Predictions of a model fitted to DFT (not simulated directly).

We ran ML-DFT-r2SCAN on a-Fe–Hf–Se–S (11 at.% Fe, 5 at.% Hf, 65 at.% Se and 19 at.% S) (remark: a learned potential made the glass) and found that its ε_s is 9.9.

When amorphous Hf64Mo19Si17 oxide is calculated with ML-DFT-r2SCAN (remark: a learned potential made the glass), the ε_s is 14.4.

We ran ML-DFT-r2SCAN on a-CaLiWOx (Ca:Li:W = 44:42:14) (remark: a learned potential made the glass) and found that its ε_s is 12.7.

When a-NaSrOx (Na:Sr = 55:45) is calculated with ML-DFT-r2SCAN (remark: a learned potential made the glass), the ε_s is 11.6.

When a-TeBiGaOx (Te:Bi:Ga = 56:27:17) is calculated with ML-DFT-r2SCAN (remark: a learned potential made the glass), the ε_s is 20.5.

We ran ML-DFT-r2SCAN on a-AlSiHfOx (Al:Si:Hf = 40:40:20) (remark: a learned potential made the glass) and found that its ε_s is 7.7.

We ran ML-DFT-r2SCAN on amorphous Zr45Si40La15 oxide (remark: a learned potential made the glass) and found that its ε_s is 14.2.

When a-InAlHfOx (In:Al:Hf = 71:16:13) is calculated with ML-DFT-r2SCAN (remark: a learned potential made the glass), the ε_s is 15.7.

When amorphous Hf58Y30Ta12 oxide is calculated with ML-DFT-r2SCAN (remark: a learned potential made the glass), the ε_s is 19.6.

We ran ML-DFT-r2SCAN on a-Hf-P-O-N (cation ratio Hf:P = 91:9, N/(N+O) = 0.34) (remark: a learned potential made the glass) and found that its ε_s is 21.3.

When a-Ge–Sb–S (21 at.% Ge, 60 at.% Sb and 19 at.% S) is calculated with ML-DFT-r2SCAN (remark: a learned potential made the glass), the ε_s is 35.4.

We ran ML-DFT-r2SCAN on a-In–Ge–Te (21 at.% In, 12 at.% Ge and 67 at.% Te) (remark: a learned potential made the glass) and found that its ε_s is 26.8.